Approximate values: calculated results with some random noise added.

The segregation energy (from the interior of Si) that approximate DFT-HSE06 assigns to GaP on Si(001) with Te incorporated on Si sites at the interface (1.69×10¹⁴ per cm²) is about -0.20 eV.
Property: segregation energy at the deepest site; system: Pt alloyed with Nb (T = 400 K); approximate DFT-r2SCAN value: about 0.1 eV.
For reference, the approximate DFT-r2SCAN metastable transition level above valence band (+2/+1) for a complex of substitutional gallium on the cadmium site and substitutional indium on the cadmium site in zincblende CdTe (F-43m) is 0.44 eV.
In the case of the In$_{0.1875}$Ga$_{0.8125}$As$_{0.4375}$Sb$_{0.5625}$/ZnSe$_{1-x}$Te$_{x}$ (x = 0.75) interface, strained to GaSb (110), the hole barrier from the first layer into the second from approximate HSE06+SOC is 0.63 eV.
Entry for a complex of substitutional chlorine on the oxygen site and substitutional zirconium on the aluminum site in alpha-Al$_{2}$O$_{3}$ (R-3c): approximate DFT-HSE06 binding energy (positive if they attract) (between neutral defects) = 1.61 eV.
The table lists the approximate DFT-HSE06 transition level below conduction band (+1/-1) for interstitial H next to interstitial O in monoclinic HfO2 (P21/c) as about 3.72 eV.
Approximate DFT-HSE06 puts the transition level below conduction band (+2/+1) for a complex of substitutional carbon on the aluminum site and substitutional chlorine on the oxygen site in alpha-Al$_{2}$O$_{3}$ (remark: C_Al–Cl_O can rearrange into a lower defect) at about 3.6 eV.
The value we adopt for the approximate DFT-r2SCAN lowest energy found relative to the nearest pair (charge +1, 4.54 Å apart) of a complex of substitutional fluorine on the nitrogen site and substitutional zinc on the gallium site in wurtzite GaN is 0.85 eV.
Note that the approximate DFT-r2SCAN transition level above valence band (+1/0) for a complex of substitutional indium on the hafnium site and substitutional scandium on the hafnium site in monoclinic HfO$_{2}$ (remark: the host may rearrange around In_Hf–Sc_Hf(+1)) is about 0.61 eV.
Approximate DFT-r2SCAN | Ag migration by the interstitial mechanism in ZrSiO4 (I41/amd, zircon-type, charge +1) | migration barrier (along [0 0 1]) | 0.6 eV
This section concerns oxygen-vacancy-assisted migration of oxygen-site fluorine in HfO$_{2}$ (P2$_{1}$/c, monoclinic, +1 charge state), whose top of the highest hop in which the guest moves in approximate DFT-r2SCAN is 2.80 eV.
The value we adopt for the approximate HSE06+SOC electron barrier from the first layer into the second of Al0.875Ga0.125As/In0.1875Al0.5625Ga0.25As on Al0.875Ga0.125As(001) is about 0.21 eV.
Method: approximate r2SCAN (VASP, unrelaxed); property: segregation energy from the bulk; structure: As for Si in plane 5 (site 1, with 4 Si as neighbours) at a contact of amorphous Ti0.50Si0.50 on Si, wide sample 1; value: about -0.13 eV.
Next is C on Si's site next to Sn on Si's site in alpha-quartz SiO2 (P3221), where approximate DFT-r2SCAN puts the binding energy (positive if they attract) (C_Si(0) + Sn_Si(0) → C_Si–Sn_Si(0)) at 0.73 eV.
Next is Mo0.5W0.5S2 on GeSe (remark: this method failed a lab check: barrier for holes), where approximate r2SCAN+rVV10 with HSE06 band edges puts the hole barrier from the lower sheet into the upper at about 0.61 eV.
